Compound & Space group & Theory & Result \\
\hline
Si/MgS0.3125Te0.6875 on Si(001) & - & ML-HSE06 with spin–orbit coupling & estimated bandgap of MgS$_{0.3125}$Te$_{0.6875}$ 1.13 eV \\
C$_{2}$H$_{6}$Na$_{3}$O$_{8}$V & P$\bar{1}$, triclinic & ML-r²SCAN+rVV10 & electron density-of-states effective mass 17.8 m_0 \\
Ca-Ni-Ir-Zn compound Ca$_{2}$NiIrZn$_{4}$ & Amm2, orthorhombic & ML-r²SCAN & interband contribution to ε$_{2}$ at 2 eV 15.2 \\
La2Pd4SnSb3 & P-4m2 & ML-r²SCAN & √⟨v_F²⟩ 5.73 ×10⁵ m/s \\